## CaLa2Cu (space group C2/m)
ML-r²SCAN results
formation enthalpy: -0.03 eV atom⁻¹

## YNiSn2 (space group Cmcm), (010) surface
ML-r²SCAN results
WF: 4.51 eV

## cubic LiZn (111) contact to hexagonal InN (0001)A
ML-r2SCAN+rVV10 with HSE06 band edges results
remark: this method failed a lab check
Schottky barrier height for electrons: -0.64 eV

## (001) intermetallic Pt2Cu3 surface (space group Pnma, orthorhombic)
ML-r²SCAN results
specific surface energy: 1.67 J m-2

## Ga2TeS2 (space group Fddd, orthorhombic), temperature: 300
ML-r2SCAN+rVV10 results
directionally averaged lattice thermal conductivity κ_l at 300 K for a monoisotopic composition (Peierls–Boltzmann equation, r2SCAN): 3.07 W/(m K)

## Sc2S3 (scandium sulfide) (space group P-31c, trigonal), at T = 300 K
ML-r2SCAN+rVV10 results
lattice contribution to thermal conductivity in the isotopically pure limit: 5.5 W/(m K)

## Zr3ON3 (space group I-43m, cubic), neutral nitrogen vacancy defect (v_N), nitrogen-rich environment
ML-r²SCAN results
defect formation energy: 3.61 eV

## a-Ca0.6Si0.4O1.02N0.25/GaN insulator-semiconductor interface
ML-r2SCAN with hybrid band edges results
remark: a learned potential made the glass; this method failed a lab check
conduction-band offset ΔE_c (Ca0.6Si0.4O1.02N0.25 minus GaN): 1.97 eV

## BaHfN2 (barium hafnium nitride) (space group R-3m, rhombohedral), (10-11) surface
ML-r²SCAN results
specific surface energy: 0.72 J m-2

## Lu2Ge2O7 (space group C2/m)
ML-r²SCAN results
ε_inf: 3.36

## (101) intermetallic LiNaPd2 surface (space group Cmmm, orthorhombic)
ML-GGA-PBEsol results
WF: 3.42 eV

## Cu2Co2LaS3 (copper cobalt lanthanum sulfide) (space group C2, monoclinic), copper-on-cobalt antisite (Cu_Co)
ML-r2SCAN with HSE06 band edges results
remark: further charges may be stable
(0/−1) acceptor level above the valence band: 0.62 eV

## cubic KMgF3 (110) on top of monoclinic BiScO3 (010)
ML-r2SCAN+rVV10 with HSE06 band edges results
E_v(KMgF3) - E_v(BiScO3): -3.47 eV

## a-In0.5Pr0.5O1.29N0.14/4H-SiC insulator-semiconductor interface
ML-r2SCAN with hybrid band edges results
remark: a learned potential made the glass; this method failed a lab check; 4f levels left out
conduction-band offset ΔE_c (In0.5Pr0.5O1.29N0.14 minus 4H-SiC): -1.37 eV

## KCs3Cu2As2 (potassium cesium copper arsenide) (space group Pm, monoclinic)
ML-r²SCAN results
effective mass of holes: 2.16 m0

## Sc impurity in Ir at T = 650 K
ML-r²SCAN results
intergranular segregation free energy: -0.60 eV

## intermetallic Y3PdMg2 (space group C2/m, monoclinic)
ML-r²SCAN results
shear modulus μ: 22.7 GPa

## tetragonal TiAl3 (001)/tetragonal MgSiAs2 (110) junction
ML-r2SCAN+rVV10 results
remark: this method failed a lab check
W_sep: 2.07 J m-2

## stack of two TeP2 monolayers
ML-r2SCAN+rVV10 results
remark: this method failed a lab check
work of separation W_sep: 0.313 J m-2

## amorphous Mn64Co23Al13
ML-r²SCAN results
remark: a learned potential made the glass
ΔE_form: 0.06 eV atom⁻¹

## a-Se0.56Te0.27As0.17
ML-r2SCAN+rVV10 results
remark: a learned potential made the glass
mass density: 4.82 g/cm³

## intermetallic Y3Ni2 (space group R-3, rhombohedral)
ML-r²SCAN results
electron-phonon resistivity at 300 K: 189 μΩ·cm

## CuIn3Be2Te2 (copper indium beryllium telluride) (space group P-4m2, tetragonal), neutral copper vacancy defect (v_Cu), copper-rich environment
ML-r²SCAN results
defect formation energy: 0.07 eV

## a-B0.7La0.3O0.91N0.39/GaN insulator-semiconductor interface
ML-r2SCAN with hybrid band edges results
remark: a learned potential made the glass; this method failed a lab check
conduction-band offset ΔE_c (B0.7La0.3O0.91N0.39 minus GaN): 2.66 eV